Surrogate-model predictions

According to ML-HSE, a vacancy of Al next to a vacancy of Al in θ-Al2O3 (C2/m) has an association energy (V(Al)[2-] + V(Al)[2-] → (V(Al)–V(Al))[4-], positive if bound) of -0.66 eV.
At the ML-estimated HSE level, the (N(i)–Be(i)) defect complex in anatase (TiO2) shows an association energy (Be(i)[2+] + N(i)[4+] → (Be(i)–N(i))[6+], positive if bound) of -0.59 eV.
At the ML-predicted HSE level, the (K(i)–V(Si)) defect complex in alpha-quartz SiO2 (P3221, trigonal) shows an association energy (V(Si)[3-] + K(i)[1+] → (V(Si)–K(i))[2-], positive if bound) of 5.12 eV.
At the ML-estimated HSE level, In on Ge's site next to Sc on Ge's site in α-quartz GeO2 (P3121) shows an association energy (neutral pair from neutral constituents, positive if bound) of 1.05 eV.
At the ML-estimated HSE level, the (Cu(i)–Mo(In)) defect complex in cubic In2O3 shows an association energy (Mo(In)[3+] + Cu(i)[2+] → (Mo(In)–Cu(i))[5+], positive if bound) of -1.93 eV.
According to ML-estimated HSE, the (I(C)–Bi(C)) defect complex in cubic diamond (C) has an association energy (Bi(C)[1+] + I(C)[3+] → (Bi(C)–I(C))[4+], positive if bound) of -2.7 eV.
According to estimated HSE, the (N(i)–Cr(i)) defect complex in m-HfO2 has an association energy (Cr(i)[2+] + N(i)[0] → (Cr(i)–N(i))[2+], positive if bound) of 1.28 eV.
According to ML-HSE, the (Co(i)–Re(Ga)) defect complex in beta-Ga2O3 (C2/m, monoclinic) has an association energy (Fermi level at the host's own trapped hole's level, positive if bound) of -3.59 eV.
According to ML-predicted HSE, the (N(i)–Mn(i)) defect complex in 4H-SiC has an association energy (EF = Ev + Eg/2, positive if bound) of 2.22 eV.
At the ML-HSE level, the (S(O)–Nb(Zn)) defect complex in ZnO shows an association energy (Nb(Zn)[3+] + S(O)[0] → (Nb(Zn)–S(O))[3+], positive if bound) of -0.11 eV.
At the ML-estimated HSE level, Sr on Zr's site next to Ta on Hf's site in HfZrO4 (Pc) (an ordered alloy) shows an association energy (Sr(Zr)[2-] + Ta(Hf)[0] → (Sr(Zr)–Ta(Hf))[2-], positive if bound) of 0.19 eV.
According to ML-HSE, the (Na(i)–Fe(Ga)) defect complex in GaN has an association energy (Fe(Ga)[1-] + Na(i)[1+] → (Fe(Ga)–Na(i))[0], positive if bound) of 0.79 eV.
At the ML-estimated HSE level, the (Fe(i)–Ag(Si)) defect complex in Si shows an association energy (Ag(Si)[0] + Fe(i)[1+] → (Ag(Si)–Fe(i))[1+], positive if bound) of 0.87 eV.
At the ML-HSE level, the (Ti(Si)–Ti(Si)) defect complex in beta-Si3N4 shows an association energy (Ti(Si)[0] + Ti(Si)[0] → (Ti(Si)–Ti(Si))[0], positive if bound) of 0.09 eV.
According to ML-estimated HSE, the (Sn(Zn)–Cl(Te)) defect complex in ZnTe has an association energy (Cl(Te)[1-] + Sn(Zn)[0] → (Cl(Te)–Sn(Zn))[1-], positive if bound) of 0.79 eV.
At the estimated HSE level, the (F(As)–C(As)) defect complex in GaAs shows an association energy (n-type limit, EF = Ec, positive if bound) of 0.11 eV.
According to estimated HSE, the (V(O)–Cd(Zr)) defect complex in monoclinic ZrO2 (P21/c, monoclinic) has an association energy (Cd(Zr)[0] + V(O)[2+] → (Cd(Zr)–V(O))[2+], positive if bound) of 1.01 eV.